Estimates for ideal, clean interfaces

| crystal | functional | remark | work per unit area to separate the interface into two free surfaces [J/m2] |
|---|---|---|---|
| P21/m Ta2Se3(10-1) on Ia-3 Mg3P2(110) | estimated r²SCAN+rVV10 | this method failed a lab check: work of separation | 0.46 |
| PdAs2(111) on a Bi2GeTe4(0001) substrate | estimated r²SCAN+rVV10 | this method failed a lab check: work of separation | 0.81 |
| MgMoN2(0001) on a CaGa4O7(110) substrate | estimated r²SCAN+rVV10 | - | 2.25 |
| Ir(111) on a NbSe3(10-1) substrate | estimated r²SCAN+rVV10 | - | 1.26 |
| AlB2-type YSi2(10-11) on an Al(110) substrate | estimated r²SCAN+rVV10 | - | 1.5 |
| P-6m2 WC(10-10) on Pna21 ZnCl2(010) | estimated r²SCAN+rVV10 | this method failed a lab check: work of separation | 0.59 |
| PdGa(110) on a Bi12GeO20(110) substrate | estimated r²SCAN+rVV10 | this method failed a lab check: work of separation | 1.14 |
| MnPt(001) on an AuSn(10-10) substrate | estimated r²SCAN+rVV10 | - | 2.44 |
| KI(100) on a Rb2Se3(010) substrate | estimated r²SCAN+rVV10 | - | 0.24 |
| Cmmm Nb5B6(010) on Pm-3m MgPd(100) | estimated r²SCAN+rVV10 | - | 4.85 |
| P6/mmm SrPd5(0001) on Pm-3m TmIn3(111) | estimated r²SCAN+rVV10 | - | 3.46 |
| α-W(110) on a Pd2Si(0001) substrate | estimated r²SCAN+rVV10 | - | 4.11 |
| Pm-3m Ca3PN(110) on I4/m Ba2CaWO6(112) | estimated r²SCAN+rVV10 | - | 0.82 |
| NbBO4(110) on a LiBr(100) substrate | estimated r²SCAN+rVV10 | - | 0.4 |
| MgAu(110) on an YCuS2(100) substrate | estimated r²SCAN+rVV10 | this method failed a lab check: work of separation | 0.8 |
| NbO(100) on a Ge(100) substrate | estimated r²SCAN+rVV10 | this method failed a lab check: work of separation | 3.22 |
| Sb2Te(0001) on a Pd4Se(001) substrate | estimated r²SCAN+rVV10 | - | 2.25 |
| GaSb(110) on a NaInSe2(10-14) substrate | estimated r²SCAN+rVV10 | - | 0.39 |
| Be(10-10) on a Pd2B(010) substrate | estimated r²SCAN+rVV10 | - | 2.89 |
| Zr3Al3C5(0001) on a Li3Sb(111) substrate | estimated r²SCAN+rVV10 | this method failed a lab check: work of separation | 1.24 |
| Fm-3m Ni(100) on P21/m Nb2Se3(10-1) | estimated r²SCAN+rVV10 | - | 1.92 |
| Zn(0001) on a Zr5Te4(100) substrate | estimated r²SCAN+rVV10 | - | 0.64 |
| P-421c Pd4Se(100) on C2/m Hf2Te(100) | estimated r²SCAN+rVV10 | - | 3.17 |
| PbTe(100) on a hexagonal CdSe(11-20) substrate | estimated r²SCAN+rVV10 | - | 0.29 |
| Cmcm HfSi2(001) on Fd-3m HfMo2(100) | estimated r²SCAN+rVV10 | - | 4.01 |
| Pt(111) on a Xe(100) substrate | estimated r²SCAN+rVV10 | this method failed a lab check: work of separation | 0.3 |
| PtAl(110) on a trigonal SiO2(10-11) substrate | estimated r²SCAN+rVV10 | this method failed a lab check: work of separation | 2.32 |
| TiAl(001) on a Mo2GaC(10-12) substrate | estimated r²SCAN+rVV10 | - | 5 |
| VN(100) on a NaI(100) substrate | estimated r²SCAN+rVV10 | this method failed a lab check: work of separation | 0.34 |
| Th(100) on a Zr3Ge(100) substrate | estimated r²SCAN+rVV10 | - | 2.6 |
| ScS(100) on an AlInAs2(001) [zincblende (100)] substrate | estimated r²SCAN+rVV10 | this method failed a lab check: work of separation | 0.76 |
| Li(110) on a Ru(10-10) substrate | estimated r²SCAN+rVV10 | - | 2.63 |